Q: What does ML-r2SCAN meta-GGA give for the V_N^0 defect in Th4NSe (No. 10) (N-rich limit)?
A: The variation of the total magnetic moment is 0.00 μ_B.